ML-r²SCAN gives GaAsON2 [C2/c, #15] a predicted band gap E_g of 2.19 eV.
ML-r²SCAN+rVV10 gives GaSbAsTe [R3m] a predicted band gap E_g of 0.00 eV.
ML-r²SCAN+U predicts that ZnSnO3 [R3c] has a predicted band gap E_g of 2.05 eV.
ML-r²SCAN+rVV10 with HSE06 band edges gives interstitial Li in LiSb2F7 [Pnma] (in the growth that favours it most) (remark: further charges may be stable) a midgap formation energy of 0.97 eV.
ML-HSE06 predicts that Ba5ZrSc4O13(21-30) [P31, #144] (from the bulk band edges) has a valence band maximum below the vacuum level of 5.17 eV.
ML-r²SCAN predicts that Sc3Fe3N4O17 [R32] has a low-frequency dielectric constant of 12.7.
ML-r²SCAN predicts that Sc4TiCr5 [P4/mmm, #123] has a plasma frequency ω_p of 3.15 eV.
ML-HSE06 with spin–orbit coupling gives the AlAs/Al0.5Ga0.5As0.0625P0.9375 heterojunction, (001) orientation, at the in-plane lattice constant of InP (remark: this method failed a lab check) a conduction band lineup (Al0.5Ga0.5As0.0625P0.9375 measured from AlAs) of -0.22 eV.